compound, symmetry, system, method, result
RaCaRu2O8, R-3, -, ML-DFT-r2SCAN, mn* parallel to the (001) plane 9.7 m0
BaAl2ZnO5, I4/mcm, for T = 300 K, ML-DFT-r2SCAN, percentage share of four-phonon interactions in the scattering of heat-conducting phonons 9.5
Ge32Bi7Sb40Se, Aea2, -, ML-r2SCAN+rVV10, reflectivity (633 nm) 63.0 %
Zn10Hg5Te9S6(110), Cmcm, -, ML-r2SCAN+rVV10, predicted Eg(surface) 0.88 eV